Machine-learning estimates, not calculations

* beta-gallium(III) oxide, S substituting for O next to Nb substituting for Ga: ML-predicted HSE06 pairing energy for (Nb<sub>Ga</sub>-S<sub>O</sub>)<sup>••</sup> from Nb<sub>Ga</sub><sup>••</sup> + S<sub>O</sub><sup>×</sup> (positive means attraction) -0.27 eV
* 4H-silicon carbide, Te substituting for C next to Pt substituting for C: ML-HSE06 pairing energy for neutral pair from neutral constituents (positive means attraction) 1.52 eV
* monoclinic zirconium dioxide [P2<sub>1</sub>/c, no. 14], Mn substituting for Zr next to K substituting for Zr: surrogate HSE06 pairing energy for Fermi level at the host's own trapped hole's level (positive means attraction) 0.15 eV
* zincblende gallium arsenide, Zr substituting for Ga next to P substituting for Ga: ML-predicted HSE06 pairing energy for neutral pair from neutral constituents (positive means attraction) 0.35 eV
* zincblende Si<sub>0.5</sub>Ge<sub>0.5</sub>, O interstitial defect next to a Li interstitial defect, ordered alloy structure: ML-predicted HSE06 pairing energy for (Li<sub>i</sub>-O<sub>i</sub>)<sup>•</sup> from Li<sub>i</sub><sup>•</sup> + O<sub>i</sub><sup>×</sup> (positive means attraction) 0.35 eV
* CuAu-type In<sub>0.5</sub>Ga<sub>0.5</sub>As, Na substituting for Ga next to Mg substituting for In, ordered alloy structure: ML-HSE06 pairing energy for (Mg<sub>In</sub>-Na<sub>Ga</sub>)′ from Mg<sub>In</sub>′ + Na<sub>Ga</sub><sup>×</sup> (positive means attraction) 0.16 eV
* alpha-germanium, Zn on a lattice site next to B on a lattice site: ML-HSE06 pairing energy for (B<sub>Ge</sub>-Zn<sub>Ge</sub>)′′′ from B<sub>Ge</sub>′ + Zn<sub>Ge</sub>′′ (positive means attraction) -0.6 eV
* rocksalt magnesium oxide, Hf substituting for Mg next to Br substituting for O: estimated HSE06 pairing energy for (Br<sub>O</sub>-Hf<sub>Mg</sub>)′ from Br<sub>O</sub>′ + Hf<sub>Mg</sub><sup>×</sup> (positive means attraction) 1 eV
* monoclinic ordered Hf<sub>0.5</sub>Zr<sub>0.5</sub>O<sub>2</sub> [Pc, no. 7], C substituting for O next to Ag substituting for Hf, ordered alloy structure: ML-estimated HSE06 pairing energy for (Ag<sub>Hf</sub>-C<sub>O</sub>)′′′′′ from Ag<sub>Hf</sub>′′′ + C<sub>O</sub>′′ (positive means attraction) -0.89 eV
* 3C-gallium phosphide, N substituting for P next to Cl substituting for P: ML-estimated HSE06 pairing energy for neutral pair from neutral constituents (positive means attraction) 0.36 eV
* rutile tin dioxide, Sb substituting for Sn next to Ga substituting for O: ML-estimated HSE06 pairing energy for (Ga<sub>O</sub>-Sb<sub>Sn</sub>)<sup>••</sup> from Ga<sub>O</sub><sup>•</sup> + Sb<sub>Sn</sub><sup>•</sup> (positive means attraction) 0.04 eV
* theta-aluminum oxide, Al interstitial next to Sr substituting for Al: ML-predicted HSE06 pairing energy for neutral pair from neutral constituents (positive means attraction) 6.46 eV
* beta-Si3N4 [P63/m], Cd on Si's site next to Si on N's site: ML-predicted HSE06 pairing energy for neutral pair from neutral constituents (positive means attraction) 6.06 eV
* cubic scandia [Ia-3, no. 206], Ti substituting for Sc next to Be substituting for Sc: ML-estimated HSE06 pairing energy for (Be<sub>Sc</sub>-Ti<sub>Sc</sub>)<sup>×</sup> from Be<sub>Sc</sub>′ + Ti<sub>Sc</sub><sup>•</sup> (positive means attraction) 0.51 eV
* bixbyite yttria, F substituting for O next to C substituting for O: ML-HSE06 pairing energy for (C<sub>O</sub>-F<sub>O</sub>)<sup>•••••••</sup> from C<sub>O</sub><sup>••••••</sup> + F<sub>O</sub><sup>•</sup> (positive means attraction) -1.65 eV
* monoclinic hafnia, Sn substituting for Hf next to Ag substituting for Hf: ML-predicted HSE06 pairing energy for (Ag<sub>Hf</sub>-Sn<sub>Hf</sub>)′′′′′ from Ag<sub>Hf</sub>′′′ + Sn<sub>Hf</sub>′′ (positive means attraction) -0.81 eV
* silicon-I, Cl on a lattice site next to C on a lattice site: ML-HSE06 pairing energy for neutral pair from neutral constituents (positive means attraction) 1.24 eV
* rutile TiO2 [P42/mnm], F on O's site next to Ge on Ti's site: ML-estimated HSE06 pairing energy for (F<sub>O</sub>-Ge<sub>Ti</sub>)<sup>×</sup> from F<sub>O</sub><sup>×</sup> + Ge<sub>Ti</sub><sup>×</sup> (positive means attraction) -0.01 eV
* wurtzite zinc oxide [P6<sub>3</sub>mc, no. 186], Cl interstitial defect next to In substituting for Zn: estimated HSE06 pairing energy for neutral pair from neutral constituents (positive means attraction) -0.57 eV
* w-aluminum nitride, Ca substituting for Al next to As substituting for N: estimated HSE06 pairing energy for Fermi level at the valence band maximum (positive means attraction) 2.59 eV
* wurtzite BeO [P63mc], B on Be's site next to Zn on Be's site: surrogate HSE06 pairing energy for (B<sub>Be</sub>-Zn<sub>Be</sub>)′′′ from B<sub>Be</sub>′′′ + Zn<sub>Be</sub><sup>×</sup> (positive means attraction) 0.9 eV
* alpha-quartz silica, O interstitial next to Se substituting for O: ML-HSE06 pairing energy for Fermi level in the middle of the gap (positive means attraction) 2.48 eV
* c-indium(III) oxide, vanadium interstitial defect next to a vanadium interstitial defect: ML-estimated HSE06 pairing energy for (vanadium<sub>i</sub>-vanadium<sub>i</sub>)<sup>•••</sup> from vanadium<sub>i</sub><sup>•</sup> + vanadium<sub>i</sub><sup>••</sup> (positive means attraction) -0.21 eV
* wurtzite gallium nitride [P6<sub>3</sub>mc, no. 186], Co interstitial defect next to In substituting for Ga: ML-estimated HSE06 pairing energy for (In<sub>Ga</sub>-Co<sub>i</sub>)<sup>•</sup> from In<sub>Ga</sub><sup>×</sup> + Co<sub>i</sub><sup>•</sup> (positive means attraction) 0.05 eV
* BN [F-43m], Hf on B's site next to interstitial Ni: ML-predicted HSE06 pairing energy for (Hf<sub>B</sub>-Ni<sub>i</sub>)<sup>•</sup> from Hf<sub>B</sub><sup>•</sup> + Ni<sub>i</sub><sup>×</sup> (positive means attraction) 0.88 eV
* diamond (carbon), Zn on a lattice site next to P on a lattice site: ML-predicted HSE06 pairing energy for neutral pair from neutral constituents (positive means attraction) 4.34 eV
* molybdenite (molybdenum disulphide) [P6<sub>3</sub>/mmc, no. 194], I substituting for S next to Ga substituting for Mo: estimated HSE06 pairing energy for Fermi level in the middle of the gap (positive means attraction) 1.22 eV
* 2H-tungsten disulfide, Li interstitial defect next to Fe substituting for W: surrogate HSE06 pairing energy for neutral pair from neutral constituents (positive means attraction) 0.73 eV
* hexagonal La2O3 [P-3m1], C on O's site next to interstitial F: estimated HSE06 pairing energy for (C<sub>O</sub>-F<sub>i</sub>)<sup>•••</sup> from C<sub>O</sub><sup>••••</sup> + F<sub>i</sub>′ (positive means attraction) 1.69 eV
* zinc-blende GaSb [F-43m], Mg on Ga's site next to Mg on Ga's site: ML-HSE06 pairing energy for neutral pair from neutral constituents (positive means attraction) -0.24 eV
* ZrSiO4 [I41/amd], vacancy of Si next to interstitial Cl: ML-predicted HSE06 pairing energy for neutral pair from neutral constituents (positive means attraction) 4.61 eV